Learned estimates of DFT results for real and hypothetical materials (not calculations):

orthorhombic CaSc2Se3 (Immm) by ML-r2SCAN => unscreened intraband plasma energy 4.25 eV
monoclinic Sr2Y3Au2 (C2/m) by ML-r2SCAN => unscreened intraband plasma energy 2.20 eV
orthorhombic NbSb2Au3 (Cmmm) by ML-r2SCAN => unscreened intraband plasma energy 4.55 eV
monoclinic Ba3Mg9Ta2Sn4C6 (C2/m) by ML-r2SCAN => unscreened intraband plasma energy 2.41 eV
orthorhombic Zr5Al9Co6Pt (Amm2) by ML-r2SCAN => unscreened intraband plasma energy 2.22 eV
hexagonal Ca2Hf2HgB (P6/mmm) by ML-r2SCAN => unscreened intraband plasma energy 3.11 eV
tetragonal Ag6AlGe (P4/mmm) by ML-r2SCAN => unscreened intraband plasma energy 7.19 eV
hexagonal CoPt5 (P-62m) by ML-r2SCAN => unscreened intraband plasma energy 5.52 eV
Ca3Cu4Sc4 (I-43m) by ML-r2SCAN => unscreened intraband plasma energy 1.97 eV
Ir3Zn2Si (Cmmm) by ML-r2SCAN => unscreened intraband plasma energy 5.82 eV
Re7Al3 (P63mc) by ML-r2SCAN => unscreened intraband plasma energy 2.60 eV
Cu4Mg5Ga (C2/m) by ML-r2SCAN => unscreened intraband plasma energy 6.20 eV